Surrogate-model predictions for materials that may not exist (not calculations)

1. (100)-oriented BaMg3C4N8 surface in #14, from the bulk band edges: ML-r²SCAN ionisation energy 5.40 eV
2. InP/ZnSeTe (Te content 56.25%) heterostructure, pseudomorphic on GaAs0.375Sb0.625(110): ML-HSE06+SOC (remark: this method failed a lab check) ΔE_v (InP relative to ZnSe0.4375Te0.5625) -0.06 eV
3. VCr3GaSe4S4 in C2, (010) surface, from the bulk band edges: ML-r2SCAN+rVV10 ionisation energy 5.78 eV
4. ZnNi2S4 in #227: ML-r²SCAN heat of formation -0.52 eV/atom
5. amorphous Si47Sr46Al7 oxide: ML-r²SCAN (remark: a learned potential made the glass) formation energy per atom -3.16 eV/atom
6. Y8SiNi6Sn4 in #87: ML-r²SCAN unscreened plasma frequency 1.95 eV
7. amorphous Al77Ti12Hf11 oxide: ML-r2SCAN+rVV10 (remark: a learned potential made the glass) E 158 GPa
8. glassy SiO2-ZrO2-MgO (16 mol% ZrO2 and 10 mol% MgO, balance SiO2): ML-r2SCAN+rVV10 (remark: a learned potential made the glass) mass density 2.76 g/cc